Surrogate-model predictions for materials that may not exist (not calculations)

Crystal  Space group  Method  Result
orthorhombic Y3ScGe2C  Immm  ML-r2SCAN meta-GGA  elastic constant C66 57.8 GPa
rhombohedral Rb4MgHg3Cl12  R-3  ML-r²SCAN+U+rVV10  vibrational free energy F_vib at T = 1000 K -519 meV atom⁻¹